- CdTe in P63mc, interstitial Ge: an ML model of the study of a defect (r2SCAN, against HSE06's band edges) (remark: further charges may be stable) defect formation energy E_f (E_F at midgap, most favorable chemical potentials) 2.06 eV
- CsMn(NO2)3 in R3: ML-r2SCAN ε(0) 6.46
- Ba2CuGe3 in Imm2: ML-r2SCAN estimated E_gap 0.00 eV
- Sc3AlB4 in Pmmm, paired B-on-Sc and Sc-on-B antisites, charge: 0: ML-r2SCAN close anti-site pair energy 7.00 eV
- melt-quenched amorphous GeTeS (atomic ratio Ge:Te:S = 39:28:33): ML-r2SCAN+rVV10 (remark: a learned potential made the glass) tensile modulus 23.7 GPa
- HfNi2Ga/GaN (0001) interface: ML-r2SCAN with HSE06 band edges (remark: this method failed a lab check) n-type Schottky barrier height 0.59 eV
- film of GdGaO3 (001) on triclinic HfZrO4 (001) [baddeleyite (001)]: ML-r2SCAN+rVV10 with HSE06 band edges (remark: 4f levels left out) valence band discontinuity ΔE_v (positive if higher in GdGaO3) -0.10 eV
- Ag2PbIn2O6 in C2/m: ML-r2SCAN r2SCAN-calculated ε_inf 4.63
- ordered Cd0.5Mg0.5O in I-42d: ML-r2SCAN ε(0) 8.1
- CoAl (110)/anti-rutile-type Ti2N (101): ML-r2SCAN+rVV10 (remark: this method failed a lab check) separation work 3.06 J/m²
- Ac2O2(SiO3) in Cmcm: ML-r2SCAN ε_inf 3.36
- Ca3C2S7 in Ima2, Ca and C on each other's sites, charge: 0: ML-r2SCAN close anti-site pair energy 3.11 eV
- Sr4Sn2Se3S3F4 in P-1: ML-r2SCAN ε_inf 4.84
- Ni3AgSb8 in R-3: ML-r2SCAN incompressibility 89 GPa
- melt-quenched amorphous Si–Ca–Zr–O–N (19.5 at.% Si, 15.9 at.% Ca, 4.4 at.% Zr, 52.9 at.% O and 7.2 at.% N): ML-r2SCAN+rVV10 (remark: a learned potential made the glass) tensile modulus 85 GPa
- Bi3Se4Br in C2/m: ML-r2SCAN+rVV10 incompressibility 27.7 GPa